Throughout this document, values are a machine-learned model's estimates of what the named functional would produce, not calculations or measurements. Some random noise has been added.

The pair stabilization energy (energy saved by combining two neutral defects into a neutral complex) for Br on the Ge sublattice next to the Na_i defect in Ge (Fd-3m), according to surrogate HSE06, is 1.5 eV.
Our surrogate HSE06 estimate of the neutral-pair binding energy (positive when the pair is more stable than its separate neutral parts) for the W interstitial and an interstitial Hf atom side by side in SiC (F-43m) is 3.5 eV.
Surrogate HSE06 puts the total binding energy (neutral cluster relative to all its separate neutral parts, positive if bound) for a vacancy whose nearest neighbours include two Al in Ge (Fd-3m) at about 0.99 eV.
Result for SiGe, ordered as zinc blende (the real alloy is random) with one Na atom in place of a host Si atom sitting right next to an interstitial Nb atom, surrogate HSE06 level, pair stabilization energy (energy saved by combining two neutral defects into a neutral complex): about 2.2 eV.
Within the surrogate r2SCAN approximation, the relaxed separation work (lower of the values for leaving the impurity on the film or on the substrate) for a layer of NiAl(110) on a substrate of VB(101) (CrB structure) with S at 13.3 atoms per nm² sandwiched between them (remark: not checked against measurements) takes the value about 1.71 J/m².
Next is the Al(001)/Mo2C(110) (ζ-Fe2N structure) boundary decorated with 8.4 Al atoms per square nanometre (remark: this method has passed no lab check, and failed one on pairs that react), where surrogate r2SCAN+rVV10 puts the work of adhesion (energy per area to part the interface into relaxed surfaces, leaving the impurity where the energy is lower) at about 2.3 J/m².
If surrogate HSE06 is used for B on a host lattice site as a nearest neighbour of a substitutional Zr atom in Ge (Fd-3m) (remark: all defects neutral), the resulting defect-defect binding energy is about 1.2 eV.
For reference, the surrogate HSE06 binding energy (separated minus paired, all defects neutral) for an extra Hf atom between lattice sites as a nearest neighbour of S substituting for Si in SiGe (F-43m) is about 1.81 eV.
The relaxed film-substrate work of separation for CuZn(110) on Zr-ended 211 MAX-type Zr2SnC(0001) with 12.2 H atoms per square nanometre between them (remark: this method has passed no lab check, and failed one on pairs that react), according to surrogate r2SCAN+rVV10, is 1.7 J/m².
[surrogate r2SCAN] The minimum segregation energy (interface minus semiconductor interior, at the most favourable site) for an interstitial Cr atom at an interface site in the amorphous Y2O3/SiGe(001) stack (remark: an idealized interface; a learned potential made the glass) is -0.9 eV.
The surrogate r2SCAN value of the interfacial segregation energy (energy at the preferred interface site, taking the semiconductor interior as zero) for one Mg atom in place of a host Si atom sitting between the amorphous Hf2La2O7 film and the Si(001) surface (remark: an idealized interface; a learned potential made the glass) is -1.60 eV.
